# Approximate values from a learned model (not first-principles results)

ML-HSE06 + spin-orbit coupling run on Al₀.₈₇₅Ga₀.₁₂₅P₀.₈₁₂₅Sb₀.₁₈₇₅/AlAs₀.₄₃₇₅P₀.₅₆₂₅ heterostructure grown on GaAs(001) (remark: this method failed a lab check) finished: valence band step from AlAs₀.₄₃₇₅P₀.₅₆₂₅ to Al₀.₈₇₅Ga₀.₁₂₅P₀.₈₁₂₅Sb₀.₁₈₇₅ = 0.3 eV
ML-r²SCAN with HSE06 band edges run on NbAl3 on Si(001) (remark: this method failed a lab check) finished: n-type Schottky barrier height = 0.4 eV
ML-r²SCAN run on tetragonal CuGeAs₂ (I4̄2d, no. 122) finished: intraband plasma frequency = 4.3 eV
ML-r²SCAN run on tetragonal germanium (I4₁/amd, no. 141), dilute Se solute finished: heat of solution with respect to the pure elemental solute = 0.2 eV
ML-r²SCAN run on rhombohedral SrPtF₆ (R3̄, no. 148) finished: effective mass of electrons = 5 m₀
ML-r²SCAN+rVV10 run on monoclinic Na₃Cu₃Ta₂S₈ (C2, no. 5) finished: hole mass = 2.5 m₀
an ML model of a dielectric-dependent hybrid + spin-orbit coupling run on SrZrO3/LaAlO3 on PbTiO3(001) (remark: this method failed a lab check) finished: valence band step from LaAlO₃ to SrZrO₃ = -0.5 eV
ML-r²SCAN+rVV10 run on a-SiSeS (atomic ratio Si:Se:S = 44:39:17) (remark: a learned potential made the glass) finished: density = 2.9 g cm⁻³
ML-r²SCAN+rVV10 run on orthorhombic K₂CuTaS₄ (Fddd, no. 70) finished: effective mass of electrons = 2.3 m₀
ML-r²SCAN run on triclinic SnSb₂O₆ (P1̄, no. 2), evaluated at temperature T = 300 K finished: lattice contribution to thermal conductivity in the isotopically pure limit = 6 W/mK
ML-r²SCAN+rVV10 run on a-Na–Si–O (25.3 at.% Na, 20.7 at.% Si and 54 at.% O) (remark: a learned potential made the glass) finished: density = 2.5 g cm⁻³
ML-r²SCAN run on PuPd5Al2 (I4/mmm) finished: electron-phonon resistivity at 300 K = 18 μΩ·cm
ML-r²SCAN run on triclinic ScGeBO₅ (P1̄, no. 2) finished: estimated energy gap = 4.6 eV
ML-r²SCAN run on orthorhombic Ca₃Pd₂Mg₉ (Immm, no. 71), neutral missing Mg atom, Mg-rich conditions finished: defect formation enthalpy ΔH_f = 0.9 eV
ML-HSE06 + spin-orbit coupling run on AlAs₀.₇₅P₀.₂₅/In₀.₅₆₂₅Al₀.₃₁₂₅Ga₀.₁₂₅As heterostructure grown on In₀.₃₄Al₀.₆₆As(110) (remark: this method failed a lab check) finished: conduction band step from AlAs₀.₇₅P₀.₂₅ to In₀.₅₆₂₅Al₀.₃₁₂₅Ga₀.₁₂₅As = -0.2 eV
ML-r²SCAN+U+rVV10 run on trigonal RbCaPuBr₆ (P3̄1c, no. 163) finished: estimated energy gap = 2.0 eV